lithium oxybromide (Li₃OBr) (space group Pm-3m, no. 221) was studied in ML-r²SCAN, where its highest LO phonon frequency at Γ equals 597 1/cm.